compound & space group & theory & remark & result \\
\hline
GeMo2O6 & Pbcn & ML-HSE06 & - & estimated electronic band gap 1.07 eV \\
Ta3Zn2SnRh & P4/mmm & ML-PBEsol & - & K0 164 GPa \\
Fm-3m NaBr(100) on Pnma SrSnO3(010) & - & ML-r²SCAN+rVV10 & this method failed a lab check & W_sep 1.12 J m-2 \\
cobalt disilicide (110)/Ag2ZnSiS4(010) stack & - & ML-r²SCAN+rVV10 with HSE06 band edges & this method failed a lab check & φBn 1.31 eV \\
MoAl5 in contact with aluminum antimonide (110) & - & ML-r2SCAN & - & interfacial energy 1.26 J m-2 \\
Fr2NbSCl5 & I4mm & ML-r²SCAN+rVV10 & - & me* 2.48 m0 \\
Y8CSe3S4 & R-3m & ML-r2SCAN & - & plasma frequency ωp 3.30 eV \\
SrCaLa2Co & P4/mmm & ML-r2SCAN & - & plasma frequency ωp 2.62 eV \\